Machine-learning estimates for materials that may not exist

formula, functional, result
Pnma Sb2S3(101) on P63mc CdS(10-10), ML-r2SCAN+rVV10 with HSE06 band edges, Ec(Sb2S3) - Ec(CdS) -0.20 eV
pyrochlore La2Sn2O7 (100)/orthorhombic SrHfO3 (010) heterostructure, ML-r2SCAN+rVV10 with HSE06 band edges, Ec(La2Sn2O7) - Ec(SrHfO3) -1.60 eV
tetragonal HgCdTe2 (112) [zincblende (110)]/cubic Cs2PbCl6 (111) heterostructure, ML-r2SCAN+rVV10 with HSE06 band edges, Ec(HgCdTe2) - Ec(Cs2PbCl6) 0.16 eV
F-43m ZnSe(110) on Cmcm InVO4(001), ML-r2SCAN+rVV10 with HSE06 band edges, Ec(ZnSe) - Ec(InVO4) -0.14 eV